Estimates, from a fitted model

For each compound: ML-estimated fundamental band gap [electron-volts]; ML-estimated coefficient of thermal conductivity [W/(m K)]; ML-estimated shear modulus [gigapascals]; ML-estimated polycrystalline bulk modulus [GPa]; ML-estimated static dielectric constant ε_s
P1.5As0.5Se3 | 2.07, 1.49, 10.5, 17.4, 10.4
FeCl1.2O0.8 | 2.61, 7.1, 18.7, 34.0, 9.4
La2Zr2S7 | 1.62, 1.08, 36.0, 76, 30.2
CuAl0.19Ga0.81Te2 (I-42d, no. 122) | 1.40, 4.06, 25.1, 52, 11.4
RbY0.95Lu0.05Te2O6 | 3.62, 1.22, 19.8, 33.7, 11.1
S4SiTl4 | 2.14, 0.433, 7.5, 20.0, 24.7
S9Sc2Te2 | 1.67, 1.78, 15.4, 26.2, 16.1
Cs2Li6Si6SeS15 | 3.78, 1.08, 13.4, 23.8, 7.1
PrGa0.8Al0.2O3 (Pnma, no. 62) | 4.71, 3.97, 85, 174, 21.2
Gd1.7Nd0.3O3 | 5.42, 2.85, 61, 138, 16.5
Cu2Se11Ta4 (C2/c, no. 15) | 0.64, 2.54, 21.2, 44.0, 19.2
NaAlP2S6 | 3.29, 1.51, 12.6, 23.2, 8.4
KSnAuS2.95Se0.05 | 2.29, 0.67, 9.4, 18.3, 11.7
Nb2Cu3O7.97S0.03 | 2.51, 2.72, 39.6, 74, 15.1
Ca3O16P4Yb2 | 3.92, 3.46, 54, 104, 10.0
CdS4SnSr | 2.63, 1.04, 18.4, 37.7, 10.5